Machine-learning estimates, not calculations

Within estimated r2SCAN+rVV10, the YZn(110)/TaB2(10-11) interface is found to have a work of separation of 2.9 J/m².
the tetragonal MoO2(101)/Ti5Si3(10-10) interface was studied in estimated r2SCAN+rVV10, where its work of separation equals 4 J/m².
Within estimated r2SCAN+rVV10, the interface between Pd(001) and polar orthorhombic hafnia-structured HfO2(100) (remark: this method failed a lab check: a work of adhesion's change between two substrates) is found to have a work of separation of 1.4 J/m².
Within estimated r2SCAN+rVV10, the TiSi2(001) [Fddd]/Pt2Ge(10-10) interface is found to have a work of separation of 3.6 J/m².
the YGa2(10-11)/Cu2ZnSnS4(100) interface was studied in estimated r2SCAN+rVV10 (remark: this method failed a lab check: work of separation), where its work of separation equals 1.6 J/m².
Within estimated r2SCAN+rVV10, the Pt(111)/HfSi2(021) interface is found to have a work of separation of 4.5 J/m².
Pnma SrRuO3(100) on Pnnm CaBr2(010) was studied in estimated r2SCAN+rVV10 (remark: this method failed a lab check: work of separation), where its work of separation equals 0.9 J/m².
the Ti2C(100)/YSb(100) interface was studied in estimated r2SCAN+rVV10, where its work of separation equals 2.1 J/m².
Within estimated r2SCAN+rVV10, the ThSe2(101)/AgInSe2(110) interface is found to have a work of separation of 0.6 J/m².
the TiAlN2(001) [rock salt (100)]/cubic PbTiO3(100) interface was studied in estimated r2SCAN+rVV10 (remark: this method failed a lab check: work of separation), where its work of separation equals 3.6 J/m².
Within estimated r2SCAN+rVV10, Fm-3m Rh(111) on P6/mmm La10Si8O3(10-10) is found to have a work of separation of 3.8 J/m².
Pm-3n Nb3Ge(111) on P63mc Ru7B3(0001) was studied in estimated r2SCAN+rVV10, where its work of separation equals 5.8 J/m².
P63/mmc ScTe(10-10) on P-3m1 La2O3(01-11) was studied in estimated r2SCAN+rVV10 (remark: this method failed a lab check: work of separation), where its work of separation equals 0.8 J/m².
the tetragonal MoO2(101)/ZrGe(010) interface was studied in estimated r2SCAN+rVV10, where its work of separation equals 2.4 J/m².
Within estimated r2SCAN+rVV10, Fm-3m Ca(110) on Pnnm OsSb2(110) (remark: this method failed a lab check: work of separation) is found to have a work of separation of 2.1 J/m².
the Gd2BiO2(001)/Pb2ZrTiO6(100) [perovskite (110)] interface was studied in estimated r2SCAN+rVV10 (remark: this method failed a lab check: work of separation), where its work of separation equals 2.2 J/m².